A fitted model's guesses for known or invented materials

According to ML-r2SCAN with HSE06 band edges, a Ti2Ga/AlGaN2 (0001) Schottky junction (remark: this method failed a lab check) has a Schottky barrier height for electrons of 0.78 eV.

According to ML-r²SCAN, an isolated Ga impurity in face-centered cubic Mg has an impurity solution energy relative to its pure element of -0.29 eV.

At the ML-r2SCAN+rVV10 level, amorphous Zr53Ti36Y11 oxide (remark: a learned potential made the glass) shows a ΔE_form of -3.57 eV/atom.

At the ML-r2SCAN+U and HSE06 level, Sr2Mn(SH)6 (space group #14) shows a static dielectric constant of 10.9.

At the ML-r2SCAN+rVV10 level, the Ta2Se–1L-GeS interface shows an unrelaxed W_sep of 0.33 J m⁻².

According to ML-r2SCAN+rVV10, Sr(001) on Al2O3(0001) (corundum structure) (remark: this method failed a lab check) has a separation work of 1.48 J m⁻².

According to ML-HSE06 + SOC, the interface of Zn0.0625Cd0.9375Se with Zn0.375Cd0.5625Mg0.0625Se, strained to GaP (001) (remark: this method failed a lab check) has a valence band offset Ev(Zn0.0625Cd0.9375Se) − Ev(Zn0.375Cd0.5625Mg0.0625Se) of 0.11 eV.

At the ML-r2SCAN+rVV10 with HSE06 band edges level, a film of AgLaOS (001) on HfSiO4 (100) shows a valence band offset Ev(AgLaOS) − Ev(HfSiO4) of 4.40 eV.

According to ML-r2SCAN+U, SrNiCr2O8(0001) (space group #148) (from the bulk band edges) has an ionization potential (IP) of 6.25 eV.

At the ML-r2SCAN+rVV10 level, Ac3PbC(110) (space group #221) shows an E_vac − EF of 2.41 eV.

According to ML-PBEsol+U, CaMg3Mn4O12 (space group #15) has an electronic dielectric constant of 6.78.

At the ML-r2SCAN+rVV10 with HSE06 band edges level, P213 CoSi(100) on F-43m CdS(111)A (remark: this method failed a lab check) shows a Schottky barrier height for electrons of 0.43 eV.

According to ML-r2SCAN+rVV10, La2S3(001) (space group #11) has a surface energy σ of 0.72 J m⁻².

At the ML-r2SCAN+rVV10 level, monolayer PdS2 on Os(10-10) shows an unrelaxed W_sep of 4.22 J m⁻².

According to ML-r2SCAN+rVV10 with HSE06 band edges, Tl (0001) on HfSiO4 (100) (zircon structure) has a Schottky barrier height for electrons of 2.10 eV.

According to ML-r2SCAN+rVV10 with HSE06 band edges, the ZrTe2–1L-GaSe interface (remark: this method failed a lab check) has a Schottky barrier height for electrons of 1.62 eV.

At the ML-r2SCAN+rVV10 level, the In (101)–1L-PtTe2 interface shows an unrelaxed W_sep of 0.57 J m⁻².

According to ML-r2SCAN+U, CaPtGa2O5(001) (space group #56) (from the bulk band edges) has an ionization potential (IP) of 5.47 eV.

According to ML-r²SCAN, a LaZn5/InGaAs2 (110) Schottky junction has an interfacial energy of 0.11 J m⁻².

At the ML-r²SCAN level, the (101) surface of YAlB4 (space group P4/mmm) shows an E_vac − EF of 3.69 eV.

At the ML-r²SCAN level, TaMgP(210) (space group #62) shows a r²SCAN adsorption energy of COOH of -2.20 eV.

According to ML-HSE06, P on Sn's site in Zn4SnS5 (space group I-4m2) (remark: further charges may be stable) has a (1-/0) thermodynamic transition level above the valence band edge of 1.22 eV.

According to ML-r2SCAN+rVV10 with HSE06 band edges, a film of InSb (111)A on CaSO4 (100) has a valence band offset Ev(InSb) − Ev(CaSO4) of 4.80 eV.

At the ML model of the study of adsorption in HSE06 (starting from r2SCAN's structures) level, Ta3Ir5(100) (space group #65) shows a HSE06 adsorption energy of O of -1.40 eV.